{"compound": "tetragonal LiReO4", "space_group": "I4_1cd", "system": "(101) facet", "method": "ML-DFT (r2SCAN)", "surface energy [J m-2]": 0.20}
{"compound": "orthorhombic CaV4O11", "space_group": "Cmc2_1", "system": "(110) facet", "method": "ML-r2SCAN+U", "surface energy [J m-2]": 0.35}
{"compound": "TiGaN", "space_group": "P4/nmm", "system": "(103) surface", "method": "ML-DFT (r2SCAN)", "surface energy [J m-2]": 1.07}
{"compound": "RbSb3Te2I6", "space_group": "C2", "system": "(010) surface", "method": "ML-r2SCAN+rVV10", "surface energy [J m-2]": 0.20}
{"compound": "trigonal NaY2S3", "space_group": "P-3m1", "system": "(01-14) facet", "method": "ML-r2SCAN+rVV10", "surface energy [J m-2]": 0.71}
{"compound": "orthorhombic TiW4Mn5", "space_group": "Cmmm", "system": "(010) facet", "method": "ML-DFT (r2SCAN)", "surface energy [J m-2]": 2.76}
{"compound": "hexagonal NaCdAs", "space_group": "P6_3mc", "system": "(11-23) facet", "method": "ML-DFT (r2SCAN)", "surface energy [J m-2]": 0.53}
{"compound": "Rb2KTlCl4", "space_group": "P2/m", "system": "(001) surface", "method": "ML-DFT (r2SCAN)", "surface energy [J m-2]": 0.17}
{"compound": "cubic ordered Ta0.75Nb0.25Tc", "space_group": "Im-3m", "system": "(321) facet", "method": "ML-DFT (r2SCAN)", "surface energy [J m-2]": 3.35}
{"compound": "monoclinic CaScAlSiO6", "space_group": "Pc", "system": "(010) facet", "method": "ML-DFT (r2SCAN)", "surface energy [J m-2]": 1.42}
{"compound": "cubic PtZn", "space_group": "Pm-3m", "system": "(210) facet", "method": "ML-DFT (r2SCAN)", "surface energy [J m-2]": 1.69}
{"compound": "Cs3BI6", "space_group": "C2/m", "system": "(001) surface", "method": "ML-DFT (r2SCAN)", "surface energy [J m-2]": 0.07}